Estimates, from a fitted model

For each compound: ML-estimated thermal conductivity [W/(cm K)]; ML-estimated bulk modulus [GPa]; ML-estimated coefficient of linear thermal expansion [10⁻⁶/K]
CaRuF6 0.0170, 12, 23.6
Sb8S3 0.0109, 41, 15.8
RbAl(MoO4)2 0.0260, 30, 18.5
K0.5Na0.5TaO3 0.0478, 180, 7.8
Na3AlMoSe5 0.0108, 26, 21.0
ScTeAs 0.0256, 73, 14.1
yttrium(III) selenide (Y2Se3) 0.0259, 55, 10.0
BeGePSb 0.161, 75, 6.2
SnPt2Se6 0.0495, 44, 11.5
CuSbTe2 0.0347, 38, 15.6
TbPdSb 0.0216, 100, 12.1
GeS0.68Se0.32 0.0143, 39, 13.9
BiPSe3 0.0090, 34, 15.4
MnTe3As [R-3] 0.0170, 30, 14.6
mercury(II) arsenide (Hg3As2) 0.0228, 43, 19.3
ZnSnP1.84As0.16 0.0482, 70, 6.9